Output of a DFT surrogate for known or invented materials (not calculations).

ML-r²SCAN+rVV10 gives the ZrO2(1 0 1) surface (I41/amd) a surface energy of 1.13 J/m².

ML-HSE06 predicts that the Na3Ni7Al6O24(3 1 1) surface (Amm2) (from the bulk band edges) has an ionization potential of 6.89 eV.

ML-r2SCAN gives the Ca2Sc2Ge2O(1 0 1) surface (P4/mmm) a surface energy of 1.18 J/m².

ML-r²SCAN+U gives TeCoSnO6 (P42nm) a mean electron effective mass of 0.31 electron masses.

ML-r²SCAN+U gives the Cu2O(1 0 0) surface (Fm-3m) an ionization potential of 4.96 eV.

ML-HSE06 gives the LiDyO2(1 4 0) surface (Pnma) (from the bulk band edges) (remark: 4f levels left out) an ionization potential of 6.59 eV.

ML-HSE06 gives Mg on Ga's site in Ga7AlAs8 (F-43m) (remark: further charges may be stable) a transition level above valence band (+1/0) of 0.01 eV.

ML-r²SCAN+rVV10 gives MgSe(100) covered by ZnSe(100) (remark: this method failed a lab check) a work of separation of 0.65 J/m².

ML-r²SCAN+U predicts that FrNa2F6 (Imma) has a hole mass of 9.8 m_e.

an ML model of a learned potential predicts that amorphous tantalum aluminum silicon oxide (Ta0.41Al0.33Si0.26O2.04) has a density of 4.53 g/cm³.

ML-r2SCAN predicts that the BeTe(110)–Zr5Si3 interface has an interface energy of 0.63 J/m².

ML-r²SCAN+rVV10 gives MoO3(100) covered by NbP(001) (remark: this method failed a lab check) a work of separation of 3.33 J/m².

ML-r2SCAN gives the MnNi6Ge(1 1 0) surface (Fm-3m) a surface energy of 2.25 J/m².

ML-HSE06 with spin–orbit coupling predicts that the GaP1−xSbx (x = 0.625)/ZnxMg1−xS (x = 0.3125) heterojunction on a (110) GaAs substrate (remark: this method failed a lab check) has a hole barrier from the first layer into the second of 2.54 eV.

ML-r²SCAN+rVV10 predicts that amorphous SiBLaON (26.7 at.% Si, 7.6 at.% B, 3.8 at.% La, 44.5 at.% O and 17.3 at.% N) (remark: a learned potential made the glass) has a Young's modulus of 89 GPa.

ML-r2SCAN gives the AlP(001)–La3Sn7 interface an interface energy of 0.34 J/m².

ML-r2SCAN predicts that Ga2Ru3O11 (C2) has a shear modulus of 81 GPa.

ML-r2SCAN gives Be27PoS26 (P3m1) an electronic permittivity by r2SCAN of 5.11.

ML-r2SCAN gives La12Fe2SiAu5 (Pm) a shear modulus of 13.0 GPa.

ML-r²SCAN+rVV10 with HSE06 band edges predicts that t-ZrO2(100) on monoclinic Ga2O3(100) has a valence offset (film less substrate) of 0.16 eV.

ML-r²SCAN+rVV10 gives CdZn2Te3 (Cc) a hole mass of 0.54 m_e.

ML-r²SCAN+rVV10 predicts that Mo6AgSe6 (2L) (remark: this method failed a lab check) has a work of separation of 0.360 J/m².

ML-r²SCAN+rVV10 with HSE06 band edges predicts that V2O5(001) on CuGaS2(101), lattice match 2 has a valence offset (film less substrate) of -1.93 eV.

ML-r2SCAN predicts that the (01-14) surface of HfSeTe (P-3m1) has a surface energy of 0.34 J/m².